{"compound": "Cu(001)/YTaO₄(010) (M′-fergusonite structure)", "method": "ML-r2SCAN+rVV10 with HSE06 band edges", "E_c − E_F at the interface [eV]": 1.03}
{"compound": "Ru(0001)/Ca-terminated CaTiO₃(010) (orthorhombic perovskite structure)", "method": "ML-r2SCAN+rVV10 with HSE06 band edges", "E_c − E_F at the interface [eV]": 1.05}
{"compound": "Fe(110) on Sr-ended SrHfO3(101) (orthorhombic perovskite structure)", "method": "ML-r2SCAN+rVV10 with HSE06 band edges", "E_c − E_F at the interface [eV]": 1.97}
{"compound": "Au(001) on SrMoO4(112) (scheelite structure)", "method": "ML-r2SCAN+rVV10 with HSE06 band edges", "E_c − E_F at the interface [eV]": 1.73}
{"compound": "Ni(001)/MgAl₂O₄(001) (spinel structure)", "method": "ML-r2SCAN+rVV10 with HSE06 band edges", "E_c − E_F at the interface [eV]": 3.18}
{"compound": "Sc(0001)/PbF₂(111) (fluorite structure)", "method": "ML-r2SCAN+rVV10 with HSE06 band edges", "E_c − E_F at the interface [eV]": 1.79}
{"compound": "Os(0001)/CeO₂(110) (fluorite structure)", "method": "ML-r2SCAN+rVV10 with HSE06 band edges", "E_c − E_F at the interface [eV]": 0.83}
{"compound": "Rh(001)/SiC(110) (zinc blende structure)", "method": "ML-r2SCAN+rVV10 with HSE06 band edges", "E_c − E_F at the interface [eV]": 0.93}